Estimates from a network trained on simulations for known or invented materials (not first-principles results):

ScCuSe₂ [P3m1], interstitial Cu (Cuᵢ), in the growth regime where the defect forms most readily; ML-r2SCAN with HSE06 band edges (remark: further charges may be stable); defect formation enthalpy with the Fermi energy at midgap: 0.8 eV
Ba2CaCrO6 [P21/c], Cl on O's site, in the growth that favours it most; ML-r2SCAN with HSE06 band edges (remark: further charges may be stable); defect formation enthalpy with the Fermi energy at midgap: 0.7 eV
Y3BiO3 [C2/m], Cl on O's site, in the growth that favours it most; ML-r2SCAN with HSE06 band edges (remark: further charges may be stable); defect formation enthalpy with the Fermi energy at midgap: 1.2 eV
Sr₂BaO₃ [Immm], Pr-for-Sr substitution (Pr(Sr)), in the growth regime where the defect forms most readily; ML-r2SCAN with HSE06 band edges (remark: further charges may be stable); defect formation enthalpy with the Fermi energy at midgap: -1.6 eV